Machine-learning estimates, not calculations

With ML-estimated r2SCAN+rVV10, we obtain for trigonal GeO2(10-11) on top of rhombohedral GaF3(10-14) a work of separation (WoS) of 1.48 J/m². With ML-estimated r2SCAN+rVV10, we obtain for Fm-3m Au(110) on Cmcm ScGe(111) a work of separation (WoS) of 2.23 J/m². Calculations on orthorhombic HfSi2(021) on top of fcc Au(111) with ML-estimated r2SCAN+rVV10 yield a work of separation (WoS) of 2.37 J/m². Calculations on hexagonal BN(0001) on top of hexagonal NaO(10-10) with ML-estimated r2SCAN+rVV10 yield a work of separation (WoS) of 0.46 J/m². With ML-estimated r2SCAN+rVV10, we obtain for tetragonal Nb21S8(100) on top of orthorhombic RuSb2(010) (remark: this method failed a lab check: work of separation) a work of separation (WoS) of 2.05 J/m². Calculations on monoclinic LaNbO4(010) on top of orthorhombic ZnGeN2(010) with ML-estimated r2SCAN+rVV10 yield a work of separation (WoS) of 2.03 J/m². With ML-estimated r2SCAN+rVV10, we obtain for tetragonal CoSn2(110) on top of cubic Fe(111) a work of separation (WoS) of 3.27 J/m². With ML-estimated r2SCAN+rVV10, we obtain for Pm-3m YZn(100) on Fd-3m ZnAl2S4(100) (remark: this method failed a lab check: work of separation) a work of separation (WoS) of 2.43 J/m². Calculations on B2 HoRh(100) on top of bcc Li(100) with ML-estimated r2SCAN+rVV10 yield a work of separation (WoS) of 2.43 J/m². Calculations on P-6m2 WC(10-10) on Pnma CoB(001) with ML-estimated r2SCAN+rVV10 yield a work of separation (WoS) of 4.46 J/m². With ML-estimated r2SCAN+rVV10, we obtain for tetragonal NbP(001) on top of L21 Co2FeAl(111) a work of separation (WoS) of 4.82 J/m². With ML-estimated r2SCAN+rVV10, we obtain for orthorhombic InS(010) on top of rhombohedral TlBiS2(10-14) a work of separation (WoS) of 1.11 J/m². With ML-estimated r2SCAN+rVV10, we obtain for orthorhombic IrGe(011) on top of monoclinic SrGeO3(11-1) (remark: this method failed a lab check: work of separation) a work of separation (WoS) of 0.74 J/m². With ML-estimated r2SCAN+rVV10, we obtain for tetragonal MnAl(001) on top of perovskite CaSnO3(001) (remark: this method failed a lab check: work of separation) a work of separation (WoS) of 2.5 J/m². With ML-estimated r2SCAN+rVV10, we obtain for the Ir(001)–Zr-ended 211 MAX-type Zr2SnC(0001) interface (remark: this method has passed no lab check, and failed one on pairs that react) an interfacial cleavage energy of 6.03 J/m². With ML-estimated r2SCAN+rVV10, we obtain for trigonal GeO2(10-10) on top of rhombohedral KBrO3(11-20) a work of separation (WoS) of 1.11 J/m². With ML-estimated r2SCAN+rVV10, we obtain for perovskite Ti3AlC(111) on top of cubic LaPb3(100) a work of separation (WoS) of 2.34 J/m². With ML-estimated r2SCAN+rVV10, we obtain for rhombohedral Ni3S2(10-11) on top of rock-salt ErAs(100) a work of separation (WoS) of 1.78 J/m². Calculations on orthorhombic Pd2B(101) on top of tetragonal Zr3GeO8(101) with ML-estimated r2SCAN+rVV10 (remark: this method failed a lab check: work of separation) yield a work of separation (WoS) of 1.69 J/m². With ML-estimated r2SCAN+rVV10, we obtain for cubic CsF(100) on top of SiC(100) [F-43m] a work of separation (WoS) of 1.34 J/m². With ML-estimated r2SCAN+rVV10, we obtain for the CuZn(110)–Ga2O3(0001) (corundum type) interface (remark: this method failed a lab check: a work of adhesion's change between two substrates) an interfacial cleavage energy of 1.42 J/m². With ML-estimated r2SCAN+rVV10, we obtain for I4/mmm NbGa3(001) on P63/mmc Ta4AlC3(0001) a work of separation (WoS) of 4.49 J/m². Calculations on monoclinic Nb2O5(001) on top of trigonal Li2CeP2(10-11) with ML-estimated r2SCAN+rVV10 yield a work of separation (WoS) of 0.56 J/m². With ML-estimated r2SCAN+rVV10, we obtain for triclinic Bi4O7(010) on top of cubic Mg2Ge(111) a work of separation (WoS) of 0.97 J/m².